Estimates for ideal, clean interfaces

1. MoP(0001)/OsSb2(101) stack: ML-r2SCAN+rVV10 (remark: this method failed a lab check: work of separation) W_sep 3.53 J m-2
2. Ir2P(110)/NaTmS2(0001) stack: ML-r2SCAN+rVV10 (remark: this method failed a lab check: work of separation) W_sep 0.47 J m-2
3. Cmcm ScGe(010) on R-3m Bi2Se3(0001): ML-r2SCAN+rVV10 (remark: this method failed a lab check: work of separation) W_sep 0.98 J m-2
4. RuAl(110) on a HfSiO4(100) (zircon type) substrate: ML-r2SCAN+rVV10 (remark: this method failed a lab check: a work of adhesion's change between two substrates) W_sep 1.01 J m-2
5. NbGa3(001)/LiF(100) stack: ML-r2SCAN+rVV10 (remark: this method failed a lab check: work of separation) W_sep 0.75 J m-2
6. Zr2InN(0001)/FeAl6(111) stack: ML-r2SCAN+rVV10 W_sep 3.62 J m-2
7. tetragonal MoO2(101)/Ho2O2Se(01-11) stack: ML-r2SCAN+rVV10 (remark: this method failed a lab check: work of separation) W_sep 1.4 J m-2
8. P4/nmm TaMoN(001) on I-42m V3S(100): ML-r2SCAN+rVV10 W_sep 2.39 J m-2
9. ZrTe(10-10)/Nb3Au(100) stack: ML-r2SCAN+rVV10 W_sep 1.71 J m-2
10. InAs(111)A/hexagonal CdSe(0001)B stack: ML-r2SCAN+rVV10 W_sep 1.51 J m-2
11. CdUO4(010)/MgAl2Se4(0001) stack: ML-r2SCAN+rVV10 W_sep 0.26 J m-2
12. TiSi2(010) [Cmcm]/Nb5N6(10-10) stack: ML-r2SCAN+rVV10 W_sep 4.34 J m-2